Surrogate-model predictions

We ran ML-estimated r2SCAN+rVV10 on Pnnm NiSb2(010) on Fm-3m TbTe(100) and found that its separation work is 1.1 J/m². We ran ML-estimated r2SCAN+rVV10 on P63/mmc Ru(10-10) on Fd-3m LaPt2(100) and found that its separation work is 3.8 J/m².